{"compound": "La0.66K0.22Na0.12O1.16 glass", "method": "ML-DFT-r2SCAN", "remark": "a learned potential made the glass", "total dielectric constant (electronic + ionic)": 20.0}
{"compound": "O16PdPo7", "space_group": "P-1", "system": "Pd on the Po site", "method": "ML-DFT-HSE06", "remark": "further charges may be stable", "(0/-1) defect level above the top of the valence band [eV]": 1.10}
{"compound": "Hf8Ti", "space_group": "I4/mmm", "system": "neutral Hf vacancy, Hf-rich", "method": "ML-DFT-r2SCAN", "ΔEf [eV]": 2.05}
{"compound": "CsBaP", "space_group": "Pnma", "system": "Ba on P's site", "method": "ML-r2SCAN+rVV10 with HSE06 band edges", "remark": "further charges may be stable", "(+1/0) defect level above the top of the valence band [eV]": 1.20}